palladium selenide Pd3Se4 (R-3m, #166) | ML-r²SCAN+rVV10 | shear modulus 26.8 GPa
cubic CaO (100) on a cubic InP (100) substrate, lattice match 2 | ML-r²SCAN+rVV10 (remark: this method failed a lab check) | interfacial work of separation 0.82 J/m^2
V3CSb (Cmcm, #63) | ML-r2SCAN | shear modulus 68 GPa
monolayer SnO on Ta(111) | ML-r²SCAN+rVV10 | rigid work of separation 2.27 J/m^2
CdZnInOF5 (Pmn21) | ML-HSE06 | estimated Eg 3.29 eV
Cu (111)/In2O3 (0001) (corundum type) | ML-r²SCAN+rVV10 with HSE06 band edges | n-type Schottky barrier -0.05 eV
Ni44Fe35B21 metallic glass | ML-r2SCAN (remark: a learned potential made the glass; the modulus is about 15% above a fully relaxed glass's) | Young's modulus (Y) 152 GPa
HfSc3Pt2 (P4mm) | ML-r2SCAN | estimated Eg 0.00 eV